Machine-learning estimates, not calculations

F-43m CuI(100) on Pnma SrSnO3(010) by ML-r²SCAN+rVV10 => work per unit area to separate the interface into two free surfaces 0.82 J/m²
Cd(0001) coating on rutile-structured TiO2(101) by ML-r²SCAN+rVV10 (remark: this method failed a lab check: a work of adhesion's change between two substrates) => reversible work per unit area to separate the interface into two free surfaces 0.58 J/m²
P4/mmm MnPt(110) on I4/mcm Ta2Ni(211) by ML-r²SCAN+rVV10 => work per unit area to separate the interface into two free surfaces 4.58 J/m²
film of Im-3m Fe(100) on I4/mcm Co2B(101) by ML-r²SCAN+rVV10 => work per unit area to separate the interface into two free surfaces 4.09 J/m²
Cd(0001) on VC(110) (rock salt structure) by ML-r²SCAN+rVV10 (remark: this method has passed no lab check, and failed one on pairs that react) => reversible work per unit area to separate the interface into two free surfaces 2.07 J/m²
film of P6/mmm YCu5(10-10) on Fd-3m Ge(100) by ML-r²SCAN+rVV10 (remark: this method failed a lab check: work of separation) => work per unit area to separate the interface into two free surfaces 2.64 J/m²
Pnma Ni2Si(001) on Cmcm TlI(010) by ML-r²SCAN+rVV10 (remark: this method failed a lab check: work of separation) => work per unit area to separate the interface into two free surfaces 0.9 J/m²
film of Pm-3m BaZrO3(100) on F-43m ZnSe(110) by ML-r²SCAN+rVV10 => work per unit area to separate the interface into two free surfaces 0.63 J/m²
film of R-3m Y2C(10-14) on C2/m CuAl(11-2) by ML-r²SCAN+rVV10 => work per unit area to separate the interface into two free surfaces 2.43 J/m²
film of P63/mmc Mg(0001) on Pm-3m Cu3Au(110) by ML-r²SCAN+rVV10 => work per unit area to separate the interface into two free surfaces 2.34 J/m²
film of P-62m TaN(10-10) on Pm-3m TiRu(100) by ML-r²SCAN+rVV10 => work per unit area to separate the interface into two free surfaces 4.5 J/m²
P63/mmc Zr(0001) on P63/mmc Ti2InN(0001) by ML-r²SCAN+rVV10 => work per unit area to separate the interface into two free surfaces 4.01 J/m²